Estimated by a model fitted to DFT

orthorhombic GeS(100)/trigonal SrGeTeO₆(112̄0) was studied in surrogate r2SCAN+rVV10, where its work of separation equals 1.12 J/m².
Within surrogate r2SCAN+rVV10, cubic Cu₃VSe₄(100)/cubic MgSe(100) is found to have a work of separation of 0.83 J/m².
Within surrogate r2SCAN+rVV10, I4/mmm TiGa3(101) on P-3m1 AgScSe2(10-12) (remark: this method failed a lab check: work of separation) is found to have a work of separation of 1.39 J/m².
cubic Ra(110)/orthorhombic MoP₂(010) was studied in surrogate r2SCAN+rVV10, where its work of separation equals 1.83 J/m².